Neural-network predictions for real and hypothetical materials (not calculations)

When I-42m Cu2CdGeSe4(001) on Fm-3m LiCl(100) is calculated with ML-r2SCAN+rVV10 with HSE06 band edges, the barrier height for holes going from Cu2CdGeSe4 to LiCl is 3.07 eV.